Output of a DFT surrogate for materials that may not exist

ML-r2SCAN+rVV10 with HSE06 band edges gives the NaTaO<sub>3</sub>(001)–TiAl(101) interface an electron barrier of -0.04 eV.